Surrogate-model predictions for real and hypothetical materials:

When the (112) surface of Pd12In5 (space group I4/m) is calculated with ML-DFT (r2SCAN), the surface formation energy is 1.39 J m⁻².
We ran ML-r2SCAN with HSE06's shift on a-Si$_{20}$Al$_{17}$O$_{58}$N$_{5}$ (remark: a learned potential made the glass; this method failed a lab check) and found that its predicted optical band gap (Tauc) is 6.04 eV.
When the Al$_{Si}$ defect in Ge$_{3}$SiO$_{8}$ (space group P3$_{2}$21) is calculated with ML-hybrid DFT (HSE06) (remark: further charges may be stable), the ε(0/-) − E$_{v}$ is 1.47 eV.
When MoAgZr2 (space group P6_3/mmc) is calculated with ML-hybrid DFT (HSE06), the predicted VBM–CBM gap is 0.00 eV.
When S in Al at 800 K is calculated with ML-DFT (r2SCAN), the grain boundary segregation free energy is -1.03 eV.
We ran ML-DFT (r2SCAN) on the K$_{3}$Er$_{2}$SbS$_{6}$(10$\bar{1}$) surface (space group C2/m) and found that its surface formation energy is 0.36 J m⁻².
When Cu$_{3}$NbS$_{4}$(110) on BeSiN$_{2}$(100) is calculated with ML-r2SCAN+rVV10 (remark: this method failed a lab check), the interfacial work of separation is 1.15 J m⁻².
When Zn0.5625Cd0.4375Se/GaAs0.75Sb0.25 on GaAs(001) is calculated with ML-HSE06 + SOC (remark: this method failed a lab check), the valence band offset of Zn$_{0.5625}$Cd$_{0.4375}$Se with respect to GaAs$_{0.75}$Sb$_{0.25}$ is -1.14 eV.